# Predictions of a model fitted to DFT for real and hypothetical materials

formula; symmetry; method; remark; highest Γ-point phonon frequency [cm-1]
ordered MgTe0.8S0.2; I-4m2; ML-r2SCAN+rVV10; without LO-TO splitting; 337
LiInO2; Pna21; ML-r2SCAN; without LO-TO splitting; 624
C10H8MnN6O4Se2; P-1; ML-r2SCAN+rVV10; without LO-TO splitting; 3256
SrMnP2O7; P63cm; ML-r2SCAN+U; without LO-TO splitting; 1211
NaLi3HfSe4; P321; ML-r2SCAN; without LO-TO splitting; 389
ZnSnGe2O6; C2/c; ML-PBEsol+U; without LO-TO splitting; 880
Mg2B24N; P-4n2; ML-r2SCAN; without LO-TO splitting; 1168
TlGa2N3; Cc; ML-r2SCAN+rVV10; without LO-TO splitting; 685
ordered Sn1.5Ge1.5As0.5P0.5; R32; ML-r2SCAN; without LO-TO splitting; 294
TaTe2Cl2; P-1; ML-r2SCAN+rVV10; without LO-TO splitting; 298
TiSbO4; P21/c; ML-r2SCAN+U; without LO-TO splitting; 766
CsEuO2; R-3m; ML-r2SCAN; without LO-TO splitting; 430
AgLa2SbO6; P21/c; ML-r2SCAN; without LO-TO splitting; 638
CaThSeO6; P-1; ML-r2SCAN; without LO-TO splitting; 769
pyrochlore Hg2Nb2O7; -; ML-r2SCAN; without LO-TO splitting; 849
SnBiF7; Pnnm; ML-r2SCAN; without LO-TO splitting; 615
Na3Bi2ScTe6; P-1; ML-r2SCAN; without LO-TO splitting; 194
Mo2SiO7; P21; ML-r2SCAN+rVV10; without LO-TO splitting; 1014
Se2MgN2; Cmc21; ML-r2SCAN+rVV10; without LO-TO splitting; 1569
Sr4In3Ga; Pmm2; ML-r2SCAN; without LO-TO splitting; 166
Cu2ZnSiSe3S; Cm; ML-r2SCAN; without LO-TO splitting; 454
SnSO4·H2O; C2/c; ML-r2SCAN+U; without LO-TO splitting; 3522
AgBeF3; C2/c; ML-r2SCAN; without LO-TO splitting; 858
Li6MgCl8; Fm-3m; ML-r2SCAN+rVV10; without LO-TO splitting; 377
Y2Tm3H10O10F5; P1; ML-r2SCAN+rVV10; without LO-TO splitting; 3775
ordered VOBr0.5Cl0.5; Pmm2; ML-r2SCAN+U+rVV10; without LO-TO splitting; 621
MnSc2ThO6; R3; ML-r2SCAN+U; without LO-TO splitting; 641
BaSnSb2S6; C2/m; ML-r2SCAN+rVV10; without LO-TO splitting; 343
FrMgPO4·6H2O; F-43m; ML-r2SCAN; without LO-TO splitting; 3399
K4SiO4; P-1; ML-r2SCAN; without LO-TO splitting; 887
Sr3Ca3ZnCd2P6; P-1; ML-r2SCAN+rVV10; without LO-TO splitting; 314
P2Te2S; P-1; ML-r2SCAN+rVV10; without LO-TO splitting; 499